Surrogate-model predictions

Crystal, Symmetry, System, Functional, Remark, Result
wurtzite GaN, P63mc, C on Ga's site next to interstitial Li, ML-predicted hybrid DFT (HSE06), shallow levels aren't counted, transition level ε(+2/+1) measured from the VBM 2.86 eV
3C-SiC, F-43m, C on Si's site next to interstitial Cl, estimated hybrid DFT (HSE06), shallow levels aren't counted, transition level ε(+1/0) measured from the VBM 2.13 eV
w-aluminum nitride, -, defect pair of a Sc dopant on an Al site and a Ca dopant on an Al site (Sc_Al–Ca_Al), ML-predicted hybrid DFT (HSE06), shallow levels aren't counted, transition level ε(0/-1) measured from the VBM 1.08 eV
monoclinic HfO2, P21/c, Si on Hf's site next to interstitial Hf, estimated hybrid DFT (HSE06), shallow levels aren't counted, transition level ε(+1/0) measured from the VBM 4.38 eV
monoclinic zirconium oxide, -, defect pair of vanadium at an interstitial site and a Ta dopant on a Zr site, ML-estimated hybrid DFT (HSE06), shallow levels aren't counted, transition level ε(0/-1) measured from the VBM 4.78 eV
β-Ga2O3, C2/m, As on O's site next to Si on Ga's site, estimated hybrid DFT (HSE06), shallow levels aren't counted, transition level ε(+2/+1) measured from the VBM 1.93 eV
IGZO, P2/m, "defect pair of an Y dopant on an In site and a W dopant on an In site (Y_In–W_In), ordered alloy structure", estimated hybrid DFT (HSE06), shallow levels aren't counted, transition level ε(+3/+2) measured from the VBM 2.07 eV
cubic diamond (carbon), -, defect pair of N at an interstitial site and a substitutional Be atom (N_i–Be_C), ML-hybrid DFT (HSE06), shallow levels aren't counted, transition level ε(+2/+1) measured from the VBM 0.55 eV
ordered Hf0.5Zr0.5O2, Pc, "defect pair of a C dopant on a Zr site and a Be dopant on a Hf site (C_Zr–Be_Hf), ordered alloy structure", ML-estimated hybrid DFT (HSE06), shallow levels aren't counted, transition level ε(0/-2) measured from the VBM 1.62 eV
diamond cubic Si, Fd-3m, Ag on Si's site next to Te on Si's site, estimated hybrid DFT (HSE06), shallow levels aren't counted, transition level ε(+2/+1) measured from the VBM 0.03 eV
quartz (silicon dioxide), P3221, defect pair of a K dopant on a Si site and a Fe dopant on a Si site (K_Si–Fe_Si), ML-hybrid DFT (HSE06), shallow levels aren't counted, transition level ε(-3/-4) measured from the VBM 5.21 eV
theta-aluminium oxide, C2/m, defect pair of a missing Al atom and a Sn dopant on an Al site (v_Al–Sn_Al), estimated hybrid DFT (HSE06), shallow levels aren't counted, transition level ε(+2/+1) measured from the VBM 0.08 eV